Estimates, from a fitted model

Bear in mind that Ba0.7La0.3B6 (space group Pm-3m) has an ML-estimated band-gap energy of 2.55 electronvolts.

pretty sure the ML-estimated E_g of Au₀.₁CuP₀.₈₃Pd₀.₁₄Bi₀.₉₇S₂.₉₆ is 1.32 electronvolts

The ML-estimated bandgap of AsSbTe₃ is generally given as 0.48 electronvolts.

Subject: Zn₀.₇Hg₀.₃Te ML-estimated band gap energy
Hi, the value is 1.1 electron-volts.